Estimates, from a fitted model

# ML-estimated enthalpy of formation [eV/atom]
sodium zinc nitride NaZnN: -0.23
TmHSeO5: -1.95
aluminum chromium niobium oxide Al0.05Cr0.95NbO4: -2.70
copper niobium oxide Cu2Nb2O7: -2.11
Sc-Mg compound Sc2Mg: -0.10
F6PRb: -3.00
tetragonal rubidium palladium bromide Rb2PdBr4 (#123): -1.40
Ba3Hf2Ti3N2O10: -3.12
cerium silicide CeSi3: -0.54
iron iodide FeI3: -0.30
sodium osmium oxide Na4OsO5: -1.63
Eu-Sc-Au compound Eu0.8Sc0.2Au: -0.82
cesium yttrium sodium fluoride CsYNaF5: -3.71
mercury carbide Hg2C6: 0.50
Mg-Ag compound Mg2Ag: -0.14
hafnium iron chloride Hf2Fe3Cl14: -1.62
Ca3Gd4Ti4SiO19: -3.52
magnesium niobium indium oxide Mg8Nb5InO22: -2.95
SrCo(SiO3)2: -2.90
LiSmF4: -4.05
NdI4Cl: -1.27
TeRu: -0.25
cesium silver lutetium iodide Cs2AgLuI6: -1.46
Ag-Ta compound AgTa5: 0.05
Ba2AsCl: -1.92
tin iridium oxide Sn0.93Ir0.07O2: -1.90
RbGaBr4: -1.45
lithium lanthanum antimonide Li9LaSb4: -0.79
TlIF6: -1.57
AgCl6K2Nd: -2.11
cesium carbide CsC: -0.02
CeScAl9Ni4Au: -0.59